Machine-learning estimates, not calculations

Formula	Case	Method	Remark	Result
silicon	nearest-neighbor pair of a Cr atom at an interstitial site and S on the Si site	ML-predicted HSE06	shallow levels aren't counted	+1/0 level, VBM-referenced 0.97 eV
monoclinic HfO2	Mn interstitial beside Ba substituting for Hf	ML-HSE06	shallow levels aren't counted	+3/+2 thermodynamic level (from VBM) 1.21 eV
4H-SiC	Re on C's site next to a vacancy of Si	surrogate HSE06	shallow levels aren't counted	energy of the 0/-1 transition above the valence band top 2.07 eV
θ-Al2O3	complex of a Be_Al substitution and C substituting for Al	surrogate HSE06	shallow levels aren't counted	transition level above valence band (-2/-3) 6.57 eV